Estimates from a network trained on simulations (not calculations):

[ML-DFT (PBEsol)] Ce3AlN in Pm-3m, No. 221: bulk modulus = 77 GPa